Crystal, Symmetry, System, Method, Remark, Result
triclinic Rb₂ZrZn₃Ag₄S₈, "P1, no. 1", -, ML-r²SCAN, -, mean lattice thermal conductivity with one isotope of each element at 300 K by the Boltzmann equation in r2SCAN 0.38 W/(m K)
a-B₀.₅₇Al₀.₂₉Sn₀.₁₄Ox, -, -, ML-r²SCAN with HSE06's shift, a learned potential made the glass; this method failed a lab check, predicted Tauc gap 4.84 eV
rhombohedral Ir₃Cu (112̄6) surface, "R3̄m, no. 166", -, ML-RPBE, -, adsorption energy of N by RPBE -0.25 eV
rhombohedral CdPdO₃, "R3c, no. 161", -, ML-r²SCAN, -, mean electron mass 1.19 electron masses
hexagonal Ti, "P6₃/mmc, no. 194", isolated Ag solute atom, ML-r²SCAN, -, heat of solution from its element 0.43 eV
C dissolved in Pt at 500 K, -, -, ML-r²SCAN, -, free energy of segregation to grain boundaries -0.37 eV
a-Al₀.₆₈Zr₀.₁₇Sr₀.₁₅Ox, -, -, ML-r²SCAN+rVV10, a learned potential made the glass, Young's modulus 118 GPa
hexagonal ordered In₀.₂₅Ga₀.₇₅Se, "P6₃mc, no. 186", -, ML-r²SCAN, without LO-TO splitting, top optical phonon 300 cm⁻¹
In₀.₆₂₅Ga₀.₃₇₅As₀.₂₅P₀.₇₅/In₀.₆₂₅Al₀.₃₇₅As₀.₈₁₂₅Sb₀.₁₈₇₅ heterostructure grown on GaSb(001), -, -, ML-HSE06 with spin–orbit coupling, this method failed a lab check, hole barrier from the first layer into the second -0.05 eV
tetragonal ordered Ba₁.₅Sr₁.₅Zn₇Ir₂, "P4̄2m, no. 111", -, ML-r²SCAN, -, energy of formation -0.30 eV per atom
orthorhombic KNdHgSe₃, "Cmcm, no. 63", 300 K, ML-r²SCAN+rVV10, -, isotopically pure lattice thermal conductivity 0.80 W/(m K)
Ti₂N(101) covered by Al(111), -, -, ML-r²SCAN+rVV10, this method failed a lab check, work of separation 2.77 J/m²